# Approximate values from a learned model for materials that may not exist

We ran ML-r2SCAN meta-GGA on Au₇Ga₇Zn₈Ca₇ (space group I-4, tetragonal) and found that its plasma frequency ω_p is 3.23 eV.

When amorphous Al70Si27La3 oxide is calculated with ML-r2SCAN meta-GGA (remark: a learned potential made the glass), the formation energy per atom is -3.09 eV/atom.

We ran ML-r2SCAN meta-GGA on the (110) surface of HoRh4P2 (space group Pnma) and found that its workfunction is 4.23 eV.

When PaGe (space group Pnma) is calculated with ML-r2SCAN meta-GGA, the estimated energy band gap is 0.00 eV.